A fitted model's guesses for possibly hypothetical materials (not first-principles results)

1. magnesium zirconium manganese selenide (Mg3Zr5Mn10Se3) (I4mm, No. 107): ML-r2SCAN meta-GGA bulk modulus 66 GPa
2. HfRu/SiGe(001) contact: ML-r2SCAN with HSE06 band edges (remark: this method failed a lab check) electron barrier 0.55 eV
3. Cd(0001)/V-ended VB2(0001) (aluminium diboride structure): ML-r2SCAN+rVV10 (remark: this method failed a lab check) work of separation 2.96 J/m²
4. SnSrSiO5 (C2/c, No. 15): ML-r2SCAN meta-GGA predicted band gap 4.02 eV